Estimated by a model fitted to DFT

Formula & Functional & Work of separation [J/m²] \\
\hline
P3$_1$12 V$_6$C$_5$ (0001) deposited on Im$\bar{3}$m Cs (111) & ML-r2SCAN+rVV10 & 1 \\
Imma BaPbO$_3$ (100) deposited on I$\bar{4}$2d ZnSnAs$_2$ (110) & ML-r2SCAN+rVV10 & 2.3 \\
Pnma PdSi (101) deposited on Pmmn Cu$_3$Ge (001) & ML-r2SCAN+rVV10 & 2.6 \\
Fm$\bar{3}$m PtIn$_2$ (110) deposited on Pmmn TaNi$_3$ (010) & ML-r2SCAN+rVV10 & 3.4 \\
I$\bar{4}$2m V$_3$S (101) deposited on Pm$\bar{3}$m Cu$_3$Au (111) & ML-r2SCAN+rVV10 & 2.8 \\
Pm$\bar{3}$m SrHg (110) deposited on Pm$\bar{3}$m YPd$_3$ (100) & ML-r2SCAN+rVV10 & 2.7 \\
F-43m SiC(110) on P-43m Cu3VS4(110) & ML-r2SCAN+rVV10 & 1.4 \\
Pm$\bar{3}$m Pd$_3$Sn (100) deposited on Pm$\bar{3}$m ZrRh$_3$ (100) & ML-r2SCAN+rVV10 & 4.9 \\
Cmc2$_1$ MoP$_2$ (010) deposited on R$\bar{3}$m PdCoO$_2$ (01$\bar{1}$2) & ML-r2SCAN+rVV10 & 1.3 \\
P2$_1$/m V$_2$O$_5$ (001) deposited on Pmn2$_1$ Ag$_3$PS$_4$ (100) & ML-r2SCAN+rVV10 & 0.4 \\
Fm$\bar{3}$m LuS (100) deposited on P4$_2$/n Zr$_3$Ge (100) & ML-r2SCAN+rVV10 & 2.3 \\
P$\bar{6}$2m Pd$_2$Si (10$\bar{1}$0) deposited on Fm$\bar{3}$m AcH$_2$ (111) & ML-r2SCAN+rVV10 & 2.4 \\